To the reader: each result here is what a machine-learned model estimates the named functional would give, not a calculation or measurement. Some random noise has been added.

The predicted binding energy of the added interstitial for the complex formed when one chromium atom in an interstitial position joins a vacancy with one Mg on neighbouring lattice sites in Si-I (remark: all defects neutral), using ML-estimated DFT-HSE06, is 1.5 eV.
The ML-estimated DFT-HSE06 data give the binding energy (positive if they attract) (between neutral defects) for the nickel-hydrogen pair (Ni(i)–H(Si)) in diamond cubic Si (Fd-3m, #227) as 2.9 eV.
Checked the ML-estimated DFT-r2SCAN best-site segregation energy (interface minus semiconductor interior) for the Zn_Si substitutional defect at the plane of contact between a-ErLaO3 and Si(001) (remark: an idealized interface; a learned potential made the glass) and got about -0.3 eV.
The E_bind (energy released on pairing) for neutral defects obtained with ML-estimated DFT-HSE06 for the (Si_O + N_O) complex in rutile titanium dioxide is 0.5 eV.
For the Pt–Pt complex (Pt_Si–Pt_Si) in Si, the binding energy of the complex (neutral pair from neutral constituents, energy cost of separating the pair) expected from ML-estimated DFT-HSE06 is 0.5 eV.
For one arsenic atom in place of a host Si atom at the interface that SiGe(001) forms with RhSi (remark: an idealized interface), the best-site segregation energy (interface minus semiconductor interior) at the ML-estimated DFT-r2SCAN level of theory is -0.91 eV.
We consider interstitial chlorine at the interface that Ge(110) forms with Sb (remark: an idealized interface), for which the ML-estimated DFT-r2SCAN bulk-to-interface segregation energy is about -3.46 eV.
The value we adopt for the ML-estimated DFT-HSE06 E_b (neutral defects, > 0 is attractive) of the C-Ru pair (CO–RuSi) in sinoite (disilicon dinitride oxide) is 3.2 eV.
Estimated binding energy (positive if they attract) (between neutral defects) for Pd on Ge's site next to interstitial Zr in diamond-cubic Ge (Fd-3m) (ML-estimated DFT-HSE06): 1.8 eV.
For Ni(111) on Y2O3(110) (bixbyite structure) with titanium at a dose of 1.1e15 cm^-2 between them (remark: this method failed a lab check: a work of adhesion's change between two substrates), the relaxed adhesion energy (work per area to split the interface, minimized over which surface keeps the impurity) at the ML-estimated r2SCAN+rVV10 level of theory is 2.6 J/m2.
ML-estimated DFT-HSE06 complex binding energy (> 0 is attractive) for neutral pair from neutral constituents for a defect pair of a F interstitial and a Ni interstitial in zinc-blende ZnSe (F-43m, No. 216): 1.62 eV.
For a complex of H at an interstitial site and a Si-on-O substitution in A-lanthanum oxide, the ML-estimated DFT-HSE06 E_bind (energy cost of separating the pair) for neutral pair from neutral constituents is 3.0 eV.
For the Al3Sc(111)-on-Al-ended V2AlC(0001) (211 MAX structure) interface carrying 6.4e14 atoms/cm² of silicon (remark: not checked against measurements), we find the ML-estimated DFT-r2SCAN separation energy per unit area (after relaxation, impurity kept on the side that minimizes the energy) to be 1.4 J/m2.
The pairing energy (neutral defects, positive if bound) that ML-estimated DFT-HSE06 assigns to the complex formed by the vanadium interstitial and the Fe interstitial in alpha-quartz SiO2 is 1.8 eV.
Going by ML-estimated DFT-r2SCAN, the relaxed work of separation (impurity left on the energetically preferred surface) for an interface holding carbon impurities at 9.6e14 cm⁻² between Ru(0001) and C-ended WC(0001) (tungsten carbide structure) (remark: not checked against measurements) should be 3.0 J/m2.
ML-estimated DFT-r2SCAN puts the minimum segregation energy (interface minus semiconductor interior, at the most favourable site) for one ruthenium atom in an interstitial position at an interface site in the a-SnO2/Si(001) stack (remark: an idealized interface; a learned potential made the glass) at -0.5 eV.
